1. non-crystalline Si–Y–O–N (23.2 at.% Si, 15.5 at.% Y, 44.8 at.% O and 16.6 at.% N): ML-HSE06 (remark: a learned potential made the glass) predicted band gap including tail states 4.57 eV
2. amorphous Ta67Si29Ti4 oxynitride with 10% N: ML-HSE06 (remark: a learned potential made the glass) predicted band gap including tail states 3.96 eV
3. non-crystalline Mg–Si–Ti–O–N (20.5 at.% Mg, 16.4 at.% Si, 4.1 at.% Ti, 53.6 at.% O and 5.3 at.% N): ML-r2SCAN (remark: a learned potential made the glass) predicted band gap including tail states 2.92 eV
4. non-crystalline GaGeTeSe (atomic ratio Ga:Ge:Te:Se = 6:33:16:45): ML-HSE06 (remark: a learned potential made the glass) predicted band gap excluding tail states 1.77 eV
5. non-crystalline GeSbSeS (atomic ratio Ge:Sb:Se:S = 10:28:51:11): ML-HSE06 (remark: a learned potential made the glass) predicted band gap excluding tail states 2.16 eV
6. amorphous As23Sb11Si12Te49Se5: ML-r²SCAN+D3 (remark: a learned potential made the glass) predicted band gap excluding tail states 1.18 eV
7. non-crystalline Si18.4Sr8.3Ta8O65.2: ML-HSE06 (remark: a learned potential made the glass) predicted band gap including tail states 5.16 eV
8. amorphous Si48Y32Al20 oxynitride with 24% N: ML-HSE06 (remark: a learned potential made the glass) predicted band gap including tail states 4.57 eV